Surrogate-model predictions

| formula | theory | remark | W$_{sep}$ [J/m2] |
|---|---|---|---|
| Cu$_3$Al (100) grown on NiSb$_2$ (110) | ML-r2SCAN+rVV10 | - | 2.4 |
| AuZn (100) grown on MoSi$_2$ (110) | ML-r2SCAN+rVV10 | - | 2.7 |
| Im-3m Ta(100) on Pnma SnS(100) | ML-r2SCAN+rVV10 | this method failed a lab check: work of separation | 2.9 |
| NiMnSb (110) grown on Sn (100) | ML-r2SCAN+rVV10 | - | 1.5 |
| Au(111) on Ta2O5(111) (B-type pentoxide structure) | ML-r2SCAN+rVV10 | this method failed a lab check: a work of adhesion's change between two substrates | 0.5 |
| Fm-3m Au(110) on Pna21 CdP2(100) | ML-r2SCAN+rVV10 | this method failed a lab check: work of separation | 1.5 |
| RuAl (111) grown on NbPd$_3$ (112) | ML-r2SCAN+rVV10 | - | 4.2 |
| NiSi$_2$ (111) grown on Cu$_3$Au (111) | ML-r2SCAN+rVV10 | - | 2.6 |
| Ba$_3$Nb$_2$O$_8$ (0001) grown on Ba$_5$Nb$_4$O$_{15}$ (0001) | ML-r2SCAN+rVV10 | - | 1.6 |
| YNiBi (110) grown on GaSb (110) | ML-r2SCAN+rVV10 | - | 1.8 |
| Mo(110) on IrO2(100) (rutile structure) | ML-r2SCAN+rVV10 | this method has passed no lab check, and failed one on pairs that react | 4.6 |
| Fm-3m TbTe(100) on Cmcm LaRh(001) | ML-r2SCAN+rVV10 | - | 1.2 |